formula  symmetry  method  result
P-6m2 TaN(10-10) on Fm-3m LuS(100)  -  ML-r2SCAN+rVV10  d_min (film–substrate) 2.26 angstrom
KInTiSe3  Cmcm  ML-r2SCAN  CIELAB lightness 62.5